Estimates for ideal, clean interfaces

formula; functional; remark; work of separation [J m⁻²]
ThTe(110) (Pm3̄m) with a Fe₂B(101) (I4/mcm) overlayer; ML-estimated r²SCAN+rVV10; -; 2.8
BeS(110) (F4̄3m) with an YZn(111) (Pm3̄m) overlayer; ML-estimated r²SCAN+rVV10; this method failed a lab check: work of separation; 0.9
GaAs(110) (F4̄3m) with an Ag₃Sn(100) (Pmmn) overlayer; ML-estimated r²SCAN+rVV10; this method failed a lab check: work of separation; 0.9
BiVO₄(010) (C2/c) with an In(001) (I4/mmm) overlayer; ML-estimated r²SCAN+rVV10; this method failed a lab check: work of separation; 0.7
CaCd₂P₂(101̄1) (P3̄m1) with a MgTe(101̄0) (P6₃mc) overlayer; ML-estimated r²SCAN+rVV10; -; 0.6
Hf₃AlN(001) (Cmcm) with a FeAl₃Si₂(100) (Pbcn) overlayer; ML-estimated r²SCAN+rVV10; -; 2.8
LaInO₃(110) (Pnma) with an Ag(111) (Fm3̄m) overlayer; ML-estimated r²SCAN+rVV10; this method failed a lab check: work of separation; 0.9
P6/mmm AlB2(0001) on Cmcm ZrTe5(010); ML-estimated r²SCAN+rVV10; -; 0.6